Within ML-r²SCAN, In₁₂HgCa₃ (No. 123) is found to have a reflectance (450 nm) of 82.0 %.
Zr5Ti10Al6Ga3 (Cmmm) was studied in ML-r²SCAN, where its reflectance (450 nm) equals 51.4 %.
Within ML-r²SCAN, Hf5P6 (C2/m) is found to have a reflectance (450 nm) of 39.4 %.
Within ML-r²SCAN, NiCu3Au4 (C2/m) is found to have a reflectance (450 nm) of 57.8 %.
Within ML-r²SCAN, Au₈Y₃La₂Ac₃ (No. 164) is found to have a reflectance (450 nm) of 43.9 %.
Within ML-r²SCAN, Au₄Zn₄AlTi₄Hf₃ (No. 160) is found to have a reflectance (450 nm) of 47.8 %.
Hf₂Zr₆Cu₃Ge₂₄Rh (No. 71) was studied in ML-r²SCAN, where its reflectance (450 nm) equals 57.1 %.
AuAg₅ (No. 12) was studied in ML-r²SCAN, where its reflectance (450 nm) equals 67.4 %.
Within ML-r²SCAN, Fe₅Ta₂SiB₂ (No. 127) is found to have a reflectance (450 nm) of 52.2 %.
Within ML-r²SCAN, Sn₄Ni₄Zn₃₉La₁₂ (No. 229) is found to have a reflectance (450 nm) of 60.8 %.
Within ML-r²SCAN, ZnAl₂La (No. 216) is found to have a reflectance (450 nm) of 63.1 %.
CoLiZrSi₂ (No. 119) was studied in ML-r²SCAN, where its reflectance (450 nm) equals 46.2 %.
Sc2GaIn (P4/mmm) was studied in ML-r²SCAN, where its reflectance (450 nm) equals 51.0 %.
In₃Mg₃Y₂ (No. 6) was studied in ML-r²SCAN, where its reflectance (450 nm) equals 59.3 %.
TiY₂Sb₃ (No. 139) was studied in ML-r2SCAN+rVV10, where its reflectance (450 nm) equals 42.6 %.
Within ML-r²SCAN, Ca3Sc5Fe2Bi2Au2 (P4/mmm) is found to have a reflectance (450 nm) of 44.2 %.
Within ML-r²SCAN, CuGa₂In₅Mg₉ (No. 82) is found to have a reflectance (450 nm) of 81.4 %.
SnPd₄Ag (No. 12) was studied in ML-r²SCAN, where its reflectance (450 nm) equals 51.4 %.
AlNi₃Sc₂ (No. 123) was studied in ML-r²SCAN, where its reflectance (450 nm) equals 41.1 %.
Within ML-r²SCAN, SnCaIr₂ (No. 194) is found to have a reflectance (450 nm) of 50.3 %.
Bi17As2 (C2/m) was studied in ML-r2SCAN+rVV10, where its reflectance (450 nm) equals 81.1 %.
La12Si2Bi3Ru6Pt6 (Pmn21) was studied in ML-r²SCAN, where its reflectance (450 nm) equals 47.4 %.
Ga₄BiSr₂ (No. 71) was studied in ML-r²SCAN, where its reflectance (450 nm) equals 50.5 %.
Rh₂ZnTa (No. 123) was studied in ML-r²SCAN, where its reflectance (450 nm) equals 51.0 %.
Nb₂Ti₃ (No. 139) was studied in ML-r²SCAN, where its reflectance (450 nm) equals 50.4 %.
AlAu₄Y₂Ge₃ (No. 115) was studied in ML-r²SCAN, where its reflectance (450 nm) equals 53.2 %.
Within ML-r²SCAN, Pd₈La₃Ca₃ (No. 6) is found to have a reflectance (450 nm) of 44.6 %.
AlAu₆Ta₂ (No. 12) was studied in ML-r²SCAN, where its reflectance (450 nm) equals 49.0 %.
Within ML-r²SCAN, Sc5Sn2As2 (Cmce) is found to have a reflectance (450 nm) of 42.2 %.
Within ML-r²SCAN, Y6BiSc2Te3 (C2/m) is found to have a reflectance (450 nm) of 34.6 %.
Cr₂W₃V₂ (No. 166) was studied in ML-r²SCAN, where its reflectance (450 nm) equals 56.2 %.
HfNiPtAl (F-43m) was studied in ML-r²SCAN, where its reflectance (450 nm) equals 41.0 %.